Predictions of a model fitted to DFT for possibly hypothetical materials (not calculations)

* Ni4Fe2Pa2Ce2P2O21 (space group C2/c, #15), at 300 K: ML-r²SCAN k_L (no isotope scattering) 2.66 W m-1 K-1
* Ra3Ga3NbSi2O14 (space group P321), at 300 K: ML-r²SCAN k_L (no isotope scattering) 2.59 W m-1 K-1
* In3Bi2B11O24 (space group C2/m), at 300 K: ML-r²SCAN k_L (no isotope scattering) 3.14 W m-1 K-1
* AlPSe4 (space group P-42c, #112), at 300 K: ML-r2SCAN+rVV10 k_L (no isotope scattering) 2.13 W m-1 K-1
* GaCuGeS4 (space group I-4, #82): ML-r2SCAN+rVV10 Tr(κ_L)/3 of the isotopically pure material at 300 K (BTE, r2SCAN functional) 11.8 W m-1 K-1
* BaN (space group Pbca, #61), at 300 K: ML-r2SCAN+rVV10 k_L (no isotope scattering) 1.75 W m-1 K-1
* Mg2SrSbAs (space group P3m1, #156), at 300 K: ML-r2SCAN+rVV10 k_L (no isotope scattering) 5.8 W m-1 K-1
* Ba3ZrPu2O9 (space group P42/mnm), at 300 K: ML-r²SCAN k_L (no isotope scattering) 2.21 W m-1 K-1
* AgSbO3 (space group R-3c, #167), at 300 K: ML-r2SCAN+U k_L (no isotope scattering) 3.8 W m-1 K-1
* RaSe (space group Pm-3m, #221), at 300 K: ML-r2SCAN+rVV10 k_L (no isotope scattering) 2.34 W m-1 K-1
* SnMgLi2Te4 (space group I-4, #82), at 300 K: ML-r2SCAN+rVV10 k_L (no isotope scattering) 3.5 W m-1 K-1
* Cd2SeS (space group P63mc): ML-r²SCAN Tr(κ_L)/3 of the isotopically pure material at 300 K (BTE, r2SCAN functional) 7.8 W m-1 K-1